Task: estimate the ML-r²SCAN+rVV10 result for non-crystalline Si0.86Ca0.14O1.423N0.291 (remark: a learned potential made the glass).
Answer: Young's modulus 88 GPa

Q: What does ML-r²SCAN+rVV10 give for non-crystalline 82ZrO2-18WO3 (mol%) (remark: a learned potential made the glass)?
A: The Young's modulus is 112 GPa.

Q: What does ML-r2SCAN meta-GGA give for amorphous Zr82Ta18 (remark: a learned potential made the glass; the modulus is about 15% above a fully relaxed glass's)?
A: The Young's modulus is 68 GPa.

Task: estimate the ML-r²SCAN+rVV10 result for non-crystalline Hf0.6B0.4O0.72N0.72 (remark: a learned potential made the glass).
Answer: Young's modulus 140 GPa

Q: What does ML-r²SCAN+rVV10 give for non-crystalline Zr69N31 (2.910 g/cc) (remark: a learned potential made the glass)?
A: The Young's modulus is 179 GPa.

Q: What does ML-r²SCAN+rVV10 give for non-crystalline 37.2Al2O3-28.1B2O3-34.7SiO2 (mol%) (remark: a learned potential made the glass)?
A: The Young's modulus is 76 GPa.

Q: What does ML-r²SCAN+rVV10 give for amorphous Nb66Ti27Zr7 oxide (remark: a learned potential made the glass)?
A: The Young's modulus is 83 GPa.

Task: estimate the ML-r²SCAN+rVV10 result for non-crystalline 42.7Ta2O5-39.1Na2O-18.2WO3 (mol%) (remark: a learned potential made the glass).
Answer: Young's modulus 56 GPa

Task: estimate the ML-r²SCAN+rVV10 result for non-crystalline 46Y2O3-29Al2O3-25La2O3 (mol%) (remark: a learned potential made the glass).
Answer: Young's modulus 103 GPa

Q: What does ML-r2SCAN meta-GGA give for a-Co72Ta9B19 (remark: a learned potential made the glass; the modulus is about 15% above a fully relaxed glass's)?
A: The Young's modulus is 185 GPa.

Task: estimate the ML-r²SCAN+rVV10 result for non-crystalline 63.8SiO2-28.1MgO-5.4Al2O3-2.7La2O3 (mol%) (remark: a learned potential made the glass).
Answer: Young's modulus 84 GPa

Q: What does ML-r²SCAN+rVV10 give for non-crystalline Hf0.34Ba0.3La0.27Al0.09O0.96N0.373 (remark: a learned potential made the glass)?
A: The Young's modulus is 73 GPa.

Q: What does ML-r²SCAN+rVV10 give for non-crystalline Si28Ge23P13Te36 (remark: a learned potential made the glass)?
A: The Young's modulus is 36.2 GPa.

Q: What does ML-r²SCAN+rVV10 give for amorphous Ag61Sr23Zr16 oxynitride with 34% N (remark: a learned potential made the glass)?
A: The Young's modulus is 62 GPa.

Q: What does ML-r²SCAN+rVV10 give for amorphous Hf51Mg38In11 oxide (remark: a learned potential made the glass)?
A: The Young's modulus is 137 GPa.

Task: estimate the ML-r²SCAN+rVV10 result for non-crystalline Al0.88Sr0.12O0.96N0.32 (remark: a learned potential made the glass).
Answer: Young's modulus 148 GPa